Crystal; Symmetry; Method; Electrical resistivity at 300 K [micro-ohm cm]
Sr2Ti5Tl2ZnHg2; P312; ML-r²SCAN; 122
Co3Si; Pnma; ML-r²SCAN; 41.3
Bi2Te; P-3m1; ML-r²SCAN; 61
Ba2Hf20Cr3Te10; P4mm; ML-PBEsol; 77
LaNi2; Fd-3m; ML-PBEsol+SOC; 32.4
Ta7MnAl4RuAu3; P21/m; ML-r²SCAN; 63
BiPt3Cu3; R-3; ML-r²SCAN; 25.9
Ho2Au2Mg; Cmcm; ML-r²SCAN; 44.1